These calculated values have been blurred a little, so none is exact

crystal	symmetry	case	functional	remark	result
polar orthorhombic HfO2	-	complex of Sr occupying one Hf site and Zr substituting for Hf at nearest-neighbour separation	approximate HSE06	-	binding energy associated with Sr_Hf(-2) + Zr_Hf(0) → Sr_Hf–Zr_Hf(-2) 0.27 eV
zinc-blende GaAs	F-43m	Mg-on-Ga substitution immediately neighbouring the Mg_Ga substitutional defect	approximate HSE06	-	binding energy in the neutral charge state -0.64 eV
wurtzite AlN	-	O on N's site next to Ti on Al's site	approximate HSE06	-	binding energy of the +1 complex -0.11 eV
wurtzite GaN	P63mc	nearest-neighbor pair of substitutional S on the N sublattice and a Fe atom occupying a Ga site	approximate HSE06	-	binding energy for Fe_Ga(0) + S_N(+1) → Fe_Ga–S_N(+1) -0.31 eV
bixbyite Y2O3	-	Ge on Y's site next to interstitial H	approximate HSE06	-	complex binding energy, Ge_Y(+1) + H_i(-1) → Ge_Y–H_i(0) 0.57 eV
diamond-cubic Ge	Fd-3m	Bi_Ge-Ga_Ge complex	approximate HSE06	-	equilibrium binding energy at mid-gap 0.56 eV
α-Al2O3	R-3c	nearest-neighbour configuration of the C_O substitutional defect and a single Cu interstitial	approximate HSE06	a level of C_O–Cu_i may be missing	binding energy of the 0 complex 1.76 eV
monoclinic ZrO2	-	Si on Zr's site next to Ti on Zr's site	approximate HSE06	-	neutral complex dissociation energy 0.68 eV
beta-Si3N4	-	nearest-neighbour configuration of one Ti atom in place of a host Si atom and Al substituting for Si	approximate HSE06	-	binding energy at E_F = the conduction band's bottom -0.83 eV
3C-SiC	F-43m	O_C-V_C complex	approximate HSE06	-	energy gain upon O_C(+2) + v_C(+1) → O_C–v_C(+3) -0.37 eV
α-quartz SiO2	-	Al_Si-Sn_Si complex	approximate HSE06	-	stabilization energy of the pair in Al_Si(-1) + Sn_Si(0) → Al_Si–Sn_Si(-1) 0.19 eV
rutile SnO2	-	Al_Sn substitutional defect in the first coordination shell of the Ga-on-Sn substitution	approximate HSE06	-	binding energy (positive if they attract) (Al_Sn(-1) + Ga_Sn(-1) → Al_Sn–Ga_Sn(-2)) -0.32 eV